Calculated results with some random noise added

According to approximate DFT-HSE06, O on N's site next to a vacancy of N in h-BN (space group P63/mmc) (remark: O_N–v_N(+1) has rearranged away from the named sites; O_N–v_N can rearrange into a lower defect) has a binding energy (positive if they attract) (between neutral defects) of -0.56 eV.
According to approximate DFT-HSE06, a C-for-Al substitution neighboring a Zn-for-Al substitution in α-Al2O3 (space group R-3c, rhombohedral) has a binding energy (positive if they attract) (C_Al(+1) + Zn_Al(0) → C_Al–Zn_Al(+1)) of 0.69 eV.
At the approximate DFT-HSE06 level, Be on Ga's site next to In on Ga's site in wurtzite GaN (space group P63mc) shows a binding energy (positive if they attract) (Fermi level at mid-gap) of 0.46 eV.
At the approximate DFT-HSE06 level, interstitial F neighboring interstitial F in Ge shows a binding energy (positive if they attract) (Fermi level at the conduction band's bottom) of -0.33 eV.
At the approximate DFT-HSE06 level, a S-for-O substitution neighboring an O monovacancy in monoclinic HfO2 (space group P2_1/c, monoclinic) (remark: S_O–v_O(+8) is lower with its parts further apart; S_O–v_O(+8) has rearranged away from the named sites; S_O–v_O(+8) may not be converged; S_O–v_O(+6) is lower with its parts further apart; S_O–v_O(+6) has rearranged away from the named sites; S_O–v_O(+6) may not be converged; the host may rearrange around S_O–v_O(+6); the host may rearrange around S_O–v_O(+8); a level of S_O–v_O may be missing) shows a transition level above valence band (+8/+6) of 0.77 eV.
According to approximate DFT-HSE06, a Ta-for-Hf substitution neighboring an O monovacancy in ordered Hf0.5Zr0.5O2 (space group Pc, monoclinic) (an ordered alloy) has a binding energy (positive if they attract) (Ta_Hf(0) + v_O(0) → Ta_Hf–v_O(0)) of 0.72 eV.
At the approximate DFT-HSE06 level, a substitutional B atom neighboring interstitial Ni in Si shows a binding energy (positive if they attract) (Fermi level at the conduction band's bottom) of 0.12 eV.
At the approximate DFT-HSE06 level, a vacancy of C next to a vacancy of Si in 3C-SiC (space group F-43m) (remark: v_Si can rearrange into a lower defect) shows a binding energy (positive if they attract) (v_C(+2) + v_Si(-1) → v_C–v_Si(+1)) of 3.25 eV.
At the approximate DFT-HSE06 level, a C-for-O substitution neighboring interstitial K in low quartz (SiO2) shows a transition level above valence band (0/-1) of 4.56 eV.
According to approximate DFT-HSE06, a S-for-As substitution neighboring a Se-for-As substitution in gallium arsenide GaAs (remark: the host may rearrange around S_As–Se_As(0)) has a binding energy (positive if they attract) (S_As(+1) + Se_As(+1) + 2 e⁻ → S_As–Se_As(0)) of -0.13 eV.
According to approximate DFT-HSE06, Cl on Se's site next to Mo on W's site in 2H-WSe2 (space group P63/mmc) has a transition level above valence band (+1/0) of 0.79 eV.
According to approximate DFT-HSE06, H diffusing interstitially in gallium antimonide GaSb (1+ charge state) has a migration barrier (in all three dimensions) of 0.87 eV.
According to approximate DFT-HSE06, a N-for-O substitution neighboring interstitial H in rhombohedral LaAlO3 (space group R-3c, rhombohedral) has a binding energy (positive if they attract) (N_O(-1) + H_i(-1) → N_O–H_i(-2)) of -0.36 eV.
At the approximate DFT-HSE06 level, a F-for-O substitution neighboring Si on the Hf site in hafnon (HfSiO4) shows a transition level below conduction band (+1/0) of 2.3 eV.
According to approximate DFT-HSE06, a C-for-O substitution neighboring interstitial F in bixbyite In2O3 (remark: C_O–F_i(+2) can rearrange into a lower defect; at or just beyond a band edge in HSE06) has a transition level above valence band (+2/0) of 2.83 eV.
At the approximate DFT-r2SCAN level, the S–vacancy pair moving on the Se sublattice in zinc selenide ZnSe (neutral charge state) shows a migration barrier (in all three dimensions) of 2.33 eV.